Surrogate-model predictions

crystal & method & remark & ideal work of separation [J/m^2] \\
\hline
cubic YZn (100) grown on cubic RbCl (100) & ML-estimated r²SCAN+rVV10 & this method failed a lab check: work of separation & 0.3 \\